# Neural-network predictions for real and hypothetical materials

We ran ML-r2SCAN on La<sub>2</sub>Ag<sub>4</sub>Bi<sub>3</sub>In [#115] and found that its bandwidth of hyperbolic dispersion is 0.002 eV.
We ran ML-r2SCAN on Zn2Sn12Ir3Pt [P31m] and found that its bandwidth of hyperbolic dispersion is 0.000 eV.
When Ca<sub>3</sub>La<sub>2</sub>ZrSc<sub>3</sub>Ir<sub>6</sub> [#119] is calculated with ML-r2SCAN, the bandwidth of hyperbolic dispersion is 0.000 eV.
We ran ML-r2SCAN on Sc<sub>2</sub>Y<sub>2</sub>Au [#127] and found that its bandwidth of hyperbolic dispersion is 0.000 eV.
We ran ML-r2SCAN on AlIrZn [#187] and found that its bandwidth of hyperbolic dispersion is 0.001 eV.
We ran ML-r2SCAN on CaCoGa<sub>5</sub> [#123] and found that its bandwidth of hyperbolic dispersion is 0.000 eV.
We ran ML-r2SCAN on ScAlGa<sub>4</sub> [#71] and found that its bandwidth of hyperbolic dispersion is 0.000 eV.
We ran ML-r2SCAN on Hf<sub>2</sub>Ni<sub>3</sub>CuSn<sub>2</sub> [#156] and found that its bandwidth of hyperbolic dispersion is 0.000 eV.